Surrogate-model predictions

- wurtzite GaN [P63mc], P on N's site next to Sn on Ga's site: surrogate DFT-HSE06 binding energy ((P_N–Sn_Ga)⁺ from P_N⁰ + Sn_Ga⁺, energy released on pairing) -0.06 eV
- monoclinic HfO2 [P21/c], Li on Hf's site next to interstitial F: ML-estimated DFT-HSE06 binding energy ((Li_Hf–Fᵢ)⁻ from Li_Hf⁻ + Fᵢ⁰, energy released on pairing) 1.65 eV
- 3C-SiC, nearest-neighbor Niᵢ–Zn_C pair: ML-DFT-HSE06 binding energy ((Zn_C–Niᵢ)²⁻ from Zn_C²⁻ + Niᵢ⁰, energy released on pairing) 0.6 eV
- zinc-blende CdTe [F-43m], P on Te's site next to interstitial Li: ML-predicted DFT-HSE06 binding energy (neutral pair from neutral constituents, energy released on pairing) 2 eV
- molybdenite (MoS₂) [No. 194], nearest-neighbor Cuᵢ–B_Mo pair: ML-DFT-HSE06 binding energy (Fermi level in the middle of the gap, energy released on pairing) 1.6 eV
- monoclinic Ga₂O₃, nearest-neighbor Gaᵢ–Ga_O pair: ML-estimated DFT-HSE06 binding energy ((Ga_O–Gaᵢ)⁶⁺ from Ga_O³⁺ + Gaᵢ³⁺, energy released on pairing) -1.59 eV
- zircon (ZrSiO₄), nearest-neighbor P_Si–In_Si pair: ML-estimated DFT-HSE06 binding energy ((In_Si–P_Si)⁺ from In_Si⁰ + P_Si⁺, energy released on pairing) 0.19 eV
- zircon-type HfSiO₄, nearest-neighbor Zr_Si–N_O pair: surrogate DFT-HSE06 binding energy ((N_O–Zr_Si)⁺ from N_O⁺ + Zr_Si⁰, energy released on pairing) 0.56 eV
- InGaZnO4 [P2/m], Nb on Ga's site next to Si on Ga's site, an ordered alloy: ML-predicted DFT-HSE06 binding energy ((Nb_Ga–Si_Ga)³⁺ from Nb_Ga²⁺ + Si_Ga⁺, energy released on pairing) -0.42 eV
- monoclinic ZrO2 [P21/c], Si on Zr's site next to Sn on Zr's site: surrogate DFT-HSE06 binding energy ((Si_Zr–Sn_Zr)²⁻ from Si_Zr⁰ + Sn_Zr²⁻, energy released on pairing) 0.66 eV
- α-Al₂O₃, nearest-neighbor S_O–K_Al pair: ML-estimated DFT-HSE06 binding energy ((K_Al–S_O)³⁺ from K_Al⁺ + S_O²⁺, energy released on pairing) 4.4 eV
- α-quartz SiO2 [P3221], Ag on Si's site next to C on O's site: surrogate DFT-HSE06 binding energy ((Ag_Si–C_O)⁺ from Ag_Si⁻ + C_O²⁺, energy released on pairing) 7.93 eV
- α-quartz GeO₂ [No. 152], nearest-neighbor Ti_Ge–Cd_Ge pair: ML-predicted DFT-HSE06 binding energy ((Cd_Ge–Ti_Ge)²⁺ from Cd_Ge⁺ + Ti_Ge⁺, energy released on pairing) 0.53 eV
- beta-Si₃N₄ [No. 176], nearest-neighbor In_Si–Hf_Si pair: ML-estimated DFT-HSE06 binding energy ((Hf_Si–In_Si)⁺ from Hf_Si⁰ + In_Si⁺, energy released on pairing) 0.14 eV
- zinc-blende ZnS [No. 216], nearest-neighbor Cuᵢ–Mo_Zn pair: ML-predicted DFT-HSE06 binding energy (neutral pair from neutral constituents, energy released on pairing) 0.9 eV
- 2H-WS₂ [No. 194], nearest-neighbor Fᵢ–V_S pair: ML-estimated DFT-HSE06 binding energy ((V_S–Fᵢ)⁻ from V_S⁰ + Fᵢ⁻, energy released on pairing) 0.78 eV